All values below are estimates from a machine-learned model of what the named method would give, not calculations or measurements. Some random noise has been added.

The ML-predicted HSE06 data give the binding energy (separated minus paired, all defects neutral) for interstitial Pt with interstitial Ni as its nearest neighbour in zinc-blende ZnSe as 1.8 eV.
With ML-predicted HSE06, the sequential binding energy (energy with which the preformed neutral cluster holds one further neutral interstitial) for the defect in Ge (Fd-3m) made by adding the Mn_i defect to the dopant-decorated vacancy AsV is 3.4 eV.
The ML-predicted r2SCAN segregation energy per atom (most stable interface position minus a position inside the semiconductor) for an interface between EuSi2 and Ge(110) containing Sn at a site normally held by Ge (remark: an idealized interface) is -0.3 eV.
For the Rh(111)/Ga2O3(100) (β-gallia structure) junction incorporating Cl at 0.44 monolayer coverage (remark: not checked against measurements), the relaxed separation work at the ML-predicted r2SCAN level of theory is 0.1 J/m2.
For the S-on-Ge substitution at an interface site in the ScSi/Ge(001) stack (remark: an idealized interface), the dopant segregation energy (best interface site relative to the semiconductor interior, negative if the interface is preferred) at the ML-predicted r2SCAN level of theory is -3.3 eV.
The value we adopt for the ML-predicted HSE06 pair binding energy (neutral charge states, negative if unbound) of Mo substituting for Al in the first coordination shell of an extra Co atom between lattice sites in AlAs is 1.60 eV.
